Estimates, from a fitted model

material=Pd₂GdSi₂, property=ML-estimated transverse sound speed, value=2.63 km s⁻¹